Calculated results with some random noise added

approximate HSE06 gives the In-on-Cd substitution adjacent to the Ga_Cd substitutional defect in zinc-blende CdTe (F-43m) a binding energy (positive if they attract) (Ga_Cd(+1) + In_Cd(+1) → Ga_Cd–In_Cd(+2)) of -0.12 eV.
approximate HSE06 predicts that the 1NN complex of B occupying one C site with the B-on-C substitution in 4H-SiC has a complex binding energy for total charge 0 of 1.24 eV.
approximate HSE06 gives the nearest-neighbour configuration of the Al_Sn substitutional defect and Sb at a site normally held by Sn in tetragonal rutile SnO2 a binding energy associated with Al_Sn(0) + Sb_Sn(+1) → Al_Sn–Sb_Sn(+1) of 0.18 eV.
approximate HSE06 predicts that F on O's site next to a vacancy of Be in wurtzite BeO has a binding energy associated with F_O(+1) + v_Be(+1) → F_O–v_Be(+2) of 0.26 eV.